formula, functional, remark, result
AlxGa1−xSb (x = 0.625)/InxAl1−xSb (x = 0.1875) heterojunction (substrate: InP(001)), ML-HSE06+SOC, this method failed a lab check, ΔE_c (In0.1875Al0.8125Sb relative to Al0.625Ga0.375Sb) -0.11 eV
InAs1−xPx (x = 0.4375)/GaAs1−xSbx (x = 0.5625) heterojunction (substrate: InP(001)), ML-HSE06+SOC, this method failed a lab check, ΔE_c (GaAs0.4375Sb0.5625 relative to InAs0.5625P0.4375) 0.45 eV
In0.5625Al0.4375As0.3125Sb0.6875/GaSb on GaSb(001), ML-HSE06+SOC, this method failed a lab check, ΔE_c (GaSb relative to In0.5625Al0.4375As0.3125Sb0.6875) 0.00 eV
MgS1−xTex (x = 0.375)/InxGa1−xAs (x = 0.25) heterojunction (substrate: InP(001)), ML-HSE06+SOC, this method failed a lab check, ΔE_c (In0.25Ga0.75As relative to MgS0.625Te0.375) -1.14 eV
In0.75Ga0.25As0.6875P0.3125/InxAl1−xSb (x = 0.125) heterojunction (substrate: InAs(001)), ML-HSE06+SOC, this method failed a lab check, ΔE_c (In0.125Al0.875Sb relative to In0.75Ga0.25As0.6875P0.3125) 1.20 eV
InAs0.5P0.5/Hg0.5625Zn0.4375Se on In0.75Al0.25As(001), ML-HSE06+SOC, this method failed a lab check, ΔE_c (Hg0.5625Zn0.4375Se relative to InAs0.5P0.5) -0.41 eV
GaAs0.6875Sb0.3125/Zn0.9375Mg0.0625S on Zn0.4375Mg0.5625S(110), ML-HSE06+SOC, this method failed a lab check, ΔE_c (Zn0.9375Mg0.0625S relative to GaAs0.6875Sb0.3125) 0.21 eV
HgxCd1−xSe (x = 0.5625)/magnesium selenide heterojunction (substrate: InP(001)), ML-HSE06+SOC, this method failed a lab check, ΔE_c (MgSe relative to Hg0.5625Cd0.4375Se) 1.72 eV